Calculated results with some random noise added

| formula | space group | case | method | remark | result |
|---|---|---|---|---|---|
| c-BN | - | O substituting for N adjacent to S substituting for N | approximate HSE06 | - | pairing energy (neutral pair from neutral constituents, positive if bound) 1.86 eV |
| cassiterite (SnO2) | - | F substituting for O adjacent to Sb substituting for Sn | approximate HSE06 | at or just beyond a band edge in HSE06 | (+2/0) level relative to the valence band maximum 2.68 eV |
| m-ZrO2 | - | F substituting for O adjacent to Hf substituting for Zr | approximate HSE06 | - | (+1/0) level relative to the valence band maximum 5.52 eV |
| quartz (SiO2) | P3221, No. 154 | Al substituting for Si adjacent to Mg substituting for Si | approximate HSE06 | the host may rearrange around Al_Si–Mg_Si(+1); the host may rearrange around Al_Si–Mg_Si(0) | (+1/0) level relative to the valence band maximum 0.7 eV |
| sinoite (Si2N2O) | - | F substituting for O adjacent to an O vacancy | approximate HSE06 | - | pairing energy (F(O)^{•} + V(O)^{×} → (F(O)-V(O))^{•}, positive if bound) 0.39 eV |
| 4H-SiC | P63mc | S on C's site next to interstitial C | approximate HSE06 | S_C–C_i(0) has rearranged away from the named sites; S_C–C_i(-1) has rearranged away from the named sites | (0/-1) level relative to the valence band maximum 2.68 eV |
| CdTe | F-43m | Ni migration by the interstitial mechanism, zinc-blende, charge 0 | approximate HSE06 | The lowest form's or the saddle's largest moves, in the smaller cell and then in HSE06, add up to over 0.8 Å, so HSE06's value is less sure | barrier to long-range migration in three dimensions 0.04 eV |
| HfZrO4 | Pc | Al on Hf's site next to F on O's site, an ordered alloy | approximate HSE06 | - | pairing energy (Al(Hf)′ + F(O)′ → (Al(Hf)-F(O))′′, positive if bound) 0.03 eV |
| monoclinic HfO2 | - | Sr substituting for Hf adjacent to Ti substituting for Hf | approximate HSE06 | the host may rearrange around Sr_Hf–Ti_Hf(+1); a lower state of Sr_Hf–Ti_Hf(+1) may be missing; the host may rearrange around Sr_Hf(+1) | pairing energy (Sr(Hf)^{•} + Ti(Hf)^{×} → (Sr(Hf)-Ti(Hf))^{•}, positive if bound) 0.59 eV |
| rhombohedral YOF | R-3m, No. 166 | interstitial Hf diffusion, q = +2, unpaired electrons: 2 | approximate HSE06 | If the spin changes on the way, to 0 unpaired electrons, the barrier in r2SCAN could be as low as 3.91 eV | migration barrier within the (0 0 1) plane 3.45 eV |
| β-Ga2O3 | C2/m, No. 12 | Be substituting for Ga adjacent to C substituting for O | approximate HSE06 | - | pairing energy (neutral pair from neutral constituents, positive if bound) 1.39 eV |
| alpha-Al2O3 | - | Hf substituting for Al adjacent to N substituting for O | approximate HSE06 | - | pairing energy (Fermi energy at mid-gap, positive if bound) 0.98 eV |
| zinc-blende GaAs | F-43m, No. 216 | Se substituting for As adjacent to Si substituting for Ga | approximate HSE06 | - | (+2/0) level relative to the valence band maximum 1.1 eV |
| InGaZnO4 | P2/m | Si on Ga's site next to Si on Ga's site, an ordered alloy | approximate HSE06 | - | pairing energy (Fermi energy at mid-gap, positive if bound) -0.28 eV |
| zinc-blende SiGe | - | Sn substituting for Ge adjacent to a Si vacancy, an ordered alloy | approximate HSE06 | - | (+1/0) level relative to the valence band maximum 0.2 eV |
| CuAu-I ordered GaInAs2 | P-4m2, No. 115 | Sn substituting for In adjacent to an In vacancy, an ordered alloy | approximate HSE06 | Sn_In–v_In can rearrange into a lower defect; v_In can rearrange into a lower defect | pairing energy (neutral pair from neutral constituents, positive if bound) 0.72 eV |
| wurtzite GaN | P63mc | Be on Ga's site next to interstitial F | approximate HSE06 | Be_Ga–F_i can rearrange into a lower defect | (-1/-2) level relative to the valence band maximum 2.64 eV |
| bulk 2H-WSe2 | P63/mmc, No. 194 | interstitial H diffusion, q = +1 | approximate r²SCAN | - | migration barrier within the (0 0 1) plane 1.47 eV |
| fcc Pt | Fm-3m, No. 225 | interstitial N diffusion | approximate r²SCAN | - | barrier to long-range migration in three dimensions 2.22 eV |
| c-Si | - | substitutional As dopant adjacent to interstitial C | approximate HSE06 | - | pairing energy (As(Si)^{•} + C(i)^{×} → (As(Si)-C(i))^{•}, positive if bound) 0.17 eV |
| zinc-blende GaP | - | Zn substituting for Ga adjacent to a P vacancy | approximate HSE06 | v_P can rearrange into a lower defect | pairing energy (Zn(Ga)′ + V(P)^{•••} → (Zn(Ga)-V(P))^{••}, positive if bound) 1.83 eV |
| MgO | Fm-3m, No. 225 | N substituting for O adjacent to Na substituting for Mg | approximate HSE06 | - | pairing energy (neutral pair from neutral constituents, positive if bound) 1.66 eV |
| 2H-AlN | - | C substituting for N adjacent to Li substituting for Al | approximate HSE06 | C_N–Li_Al can rearrange into a lower defect | (-2/-3) level relative to the valence band maximum 4.24 eV |
| fluorite-type CoSi2 | Fm-3m, No. 225 | Co-vacancy-assisted migration of Co-site Au | approximate r²SCAN | - | barrier to long-range migration in three dimensions 2.33 eV |
| zinc-blende ZnS | F-43m, No. 216 | Zn-vacancy-assisted migration of Zn-site Sc, q = -1 | approximate HSE06 | - | barrier to long-range migration in three dimensions 1.7 eV |
| cubic Y2O3 | Ia-3, No. 206 | Zr substituting for Y adjacent to an O vacancy | approximate HSE06 | - | (+1/0) level relative to the valence band maximum 5.19 eV |
| ZnTe | F-43m | P on Te's site next to interstitial H | approximate HSE06 | - | pairing energy (P(Te)′ + H(i)^{•} → (P(Te)-H(i))^{×}, positive if bound) 1.59 eV |
| zircon-type HfSiO4 | - | B substituting for Si adjacent to N substituting for O | approximate HSE06 | B_Si–N_O(+1) has rearranged away from the named sites | (+1/-1) level relative to the valence band maximum 2.63 eV |
| tetragonal SnO | P4/nmm, No. 129 | interstitial Cr diffusion, q = 0, unpaired electrons: 2 | approximate HSE06 | At the lowest form or the saddle a carrier is only weakly bound, and spreads over much of the supercell; If the spin changes on the way, to 4 unpaired electrons, the barrier in r2SCAN in the smaller cell could be as low as 1.52 eV | migration barrier within the (0 0 1) plane 1.52 eV |
| β-Si3N4 | - | P substituting for Si adjacent to Si on the N site | approximate HSE06 | P_Si–Si_N(-2) can rearrange into a lower defect; some electrons of P_Si–Si_N(-3) may be the host's own; P_Si–Si_N can rearrange into a lower defect | (-2/-3) level relative to the valence band maximum 4.85 eV |
| hexagonal La2O3 | P-3m1, No. 164 | interstitial Ge diffusion, q = +4 | approximate r²SCAN | The lowest form's or the saddle's largest moves, in the smaller cell and then in HSE06, add up to over 0.8 Å, so HSE06's value is less sure | migration barrier within the (0 0 1) plane 1.88 eV |
| bulk 2H-MoS2 | P63/mmc, No. 194 | interstitial Li diffusion, q = +1 | approximate r²SCAN | - | migration barrier within the (0 0 1) plane 0.06 eV |